Surrogate-model predictions

Lu at the Hf position paired with As at the O position (Lu_Hf–As_O) in monoclinic HfO2 was studied in ML-HSE06, where its binding energy of the complex for (As_O–Lu_Hf)^{••••} formed from As_O^{•••••} + Lu_Hf′ (positive if bound) equals 1.51 eV.